Estimated by a model fitted to DFT

| Compound | Symmetry | System | Functional | Result |
|---|---|---|---|---|
| wurtzite GaN | - | F on N's site next to P on Ga's site | ML-predicted HSE06 | binding energy (positive if they attract) (between neutral defects) 1.6 eV |
| zinc-blende InP | F-43m | Cl_P-V_In pair | surrogate HSE06 | charge-neutral pair binding energy 3.33 eV |
| monoclinic HfO2 | - | interstitial K next to interstitial Li | ML-estimated HSE06 | binding energy (attraction positive) for K_i(+1) + Li_i(+1) → K_i–Li_i(+2) -0.08 eV |
| corundum (Al2O3) | - | Na substituting for Al beside C substituting for Al | ML-predicted HSE06 | binding energy of the complex formed via C_Al(+1) + Na_Al(0) → C_Al–Na_Al(+1) 1.69 eV |
| crystalline InGaZnO4, with Ga and Zn ordered in rows | - | complex of Ge at a Ga site and Sn substituting for Zn | surrogate HSE06 | binding energy of the +1 complex -0.27 eV |
| diamond | - | nearest-neighbor pair of an extra, interstitial O atom and a Ca_C substitution | estimated HSE06 | defect-pair binding energy for Ca_C(+1) + O_i(0) → Ca_C–O_i(+1) 3.65 eV |
| β-Si3N4 | - | N_i interstitial beside lutetium at a silicon site | surrogate HSE06 | neutral complex dissociation energy 2.19 eV |
| hexagonal La2O3 | P-3m1 | interstitial Be next to interstitial N | ML-predicted HSE06 | neutral binding energy 1.5 eV |